Machine-learning estimates, not calculations

| compound | symmetry | case | functional | remark | result |
|---|---|---|---|---|---|
| α-Al2O3 | R-3c | nearest-neighbour pair of substitutional Ta on the Al site and the Fe_Al substitutional defect | surrogate HSE06 | shallow levels aren't counted | 0/-1 ionization level above the VBM 6.26 eV |
| monoclinic HfO2 | - | nearest-neighbor pair of an extra, interstitial Fe atom and Zr on the Hf site | ML-HSE06 | shallow levels aren't counted | energy of the +4/+3 transition above the valence band top 0.79 eV |
| 4H-SiC | - | O on C's site next to interstitial K | surrogate HSE06 | shallow levels aren't counted | thermodynamic +3/+2 level above the valence band 1.15 eV |